Rough figures, taken from calculations and perturbed at random

wurtzite AlN (P6$_3$mc), Ge–C defect pair (GeAl–CN)
functional: approximate HSE06
binding energy E$_b$ for neutral defects (positive = bound): 5.25 eV

wurtzite GaN (P6$_3$mc), S–Ge defect pair (SN–GeGa)
functional: approximate HSE06
binding energy E$_b$ for neutral defects (positive = bound): -0.74 eV

zincblende GaAs, vacancy–C defect pair (VAs–CAs)
functional: approximate HSE06
remark: v_As can rearrange into a lower defect
binding energy E$_b$ for neutral defects (positive = bound): 1.47 eV

bixbyite In$_2$O$_3$ (Ia-3), Sn–N defect pair (SnIn–NO)
functional: approximate HSE06
remark: N_O–Sn_In(+5) has rearranged away from the named sites; the host may rearrange around N_O–Sn_In(+5); N_O–Sn_In(+5) may not be converged; N_O(+5) may not be converged
binding energy E$_b$ for Fermi level at the host's own trapped hole's level (positive = bound): -1.37 eV